hexagonal W3ZrSe8 (P-6m2, hexagonal)
functional: ML-r2SCAN and r2SCAN+rVV10
static k value: 13.2

InV3F18 (P-3c1)
functional: ML-r2SCAN and r2SCAN+rVV10
static k value: 5.95